Surrogate-model predictions

compound  space group  case  theory  result
GeO2  P3121, trigonal  N hopping between interstitial positions, α-quartz, q = +1  surrogate r2SCAN  migration barrier 1.62 eV
SiC  P63mc, hexagonal  Ta hopping between interstitial positions, 4H, q = +3  surrogate r2SCAN  migration barrier 2.29 eV
diamond-cubic Ge  Fd-3m  C on Ge's site next to interstitial C  estimated HSE06  binding energy (positive if they attract) (C_Ge(0) + C_i(-1) → C_Ge–C_i(-1)) 1.43 eV
m-HfO2  -  Cu in an interstitial position neighboring Fe in an interstitial position (Cu_i–Fe_i)  ML-predicted HSE06  binding energy (positive if they attract) (Cu_i(+1) + Fe_i(0) → Cu_i–Fe_i(+1)) 0.48 eV
α-GaN  -  Al on the Ga site neighboring O in an interstitial position (Al_Ga–O_i)  ML-predicted HSE06  binding energy (positive if they attract) (Fermi level at the valence band's top) 0.27 eV
c-In2O3  -  Ta on the In site neighboring a vacant In site (Ta_In–Va_In)  estimated HSE06  binding energy (positive if they attract) (Ta_In(+2) + v_In(0) → Ta_In–v_In(+2)) 0.9 eV
diamond cubic Si  Fd-3m  Pd on Si's site next to Pd on Si's site  surrogate HSE06  binding energy (positive if they attract) (Pd_Si(0) + Pd_Si(0) → Pd_Si–Pd_Si(0)) 1.27 eV
BN  F-43m, cubic  Ge on the B site neighboring Ge on the B site (Ge_B–Ge_B)  surrogate HSE06  binding energy (positive if they attract) (Fermi level at mid-gap) -0.93 eV